## Nb3Sc on amorphous HfSiO4
ML-r²SCAN results
remark: a learned potential made the glass
work of separation with slabs frozen at the interface geometry: 2.80 J m-2

## crystalline NbAlC₂/HfO₂
ML-r²SCAN results
remark: a learned potential made the glass
work of separation with slabs frozen at the interface geometry: 2.75 J m-2

## crystalline Nb₃W/Al₂O₃
ML-r²SCAN results
remark: a learned potential made the glass
work of separation with slabs frozen at the interface geometry: 3.01 J m-2

## crystalline Ni3Tc on amorphous HfO2 with 7 O/nm² between them
ML-r²SCAN results
remark: a learned potential made the glass
work of separation with slabs frozen at the interface geometry: 2.41 J m-2

## YCr/HfO₂
ML-r²SCAN results
remark: a learned potential made the glass
work of separation with slabs frozen at the interface geometry: 3.59 J m-2

## crystalline TiC on amorphous HfSiO4 with 7 O/nm² between them
ML-r²SCAN results
remark: a learned potential made the glass
work of separation with slabs frozen at the interface geometry: 2.16 J m-2

## Ca3Hf on amorphous HfSiO4
ML-r²SCAN results
remark: a learned potential made the glass
work of separation with slabs frozen at the interface geometry: 2.88 J m-2

## crystalline TaTiN2 on amorphous HfO2 with 2 O/nm² between them
ML-r²SCAN results
remark: a learned potential made the glass
work of separation with slabs frozen at the interface geometry: 3.55 J m-2